Surrogate-model predictions (not simulated directly).

orthorhombic InSi6Ti2(001) surface (#21) | an ML model of the study of adsorption in HSE06 (starting from r2SCAN's structures) | HSE06-calculated hydrogen adsorption energy ΔE_H: -0.19 eV
a-Ge27Si7S66 (at.%) | an ML model of a learned potential | mass density: 2.30 g/cc
a-(Al2O3)0.732(SiO2)0.214(La2O3)0.054 | ML-r2SCAN+rVV10 (remark: a learned potential made the glass) | mass density: 3.33 g/cc
orthorhombic AuCsS4 (#19) | ML-r2SCAN+rVV10 | conduction-band effective mass: 1.42 m0
Sb(0001) on S-ended Ti2SC(0001) (211 MAX structure) | ML-r2SCAN+rVV10 (remark: this method failed a lab check) | interface separation energy: 0.61 J/m²
P63/mmc Al5C3N(0001) on P63/mmc WS2(0001) | ML-r2SCAN+rVV10 with HSE06 band edges | hole barrier from Al5C3N into WS2: 0.47 eV
rhombohedral GaLa2Mo (#166) | ML-DFT (r2SCAN) | plasma frequency ω_p: 3.61 eV
β-(AlxGa1−x)2O3 (x = 0.625)/β-AlxIn1−xGaO3 (x = 0.75) heterostructure on β-Al0.5In0.5GaO3(010) | an ML model of a dielectric-dependent hybrid+SOC (remark: this method failed a lab check) | hole barrier from β-Al1.25Ga0.75O3 into β-Al0.75In0.25GaO3: -0.08 eV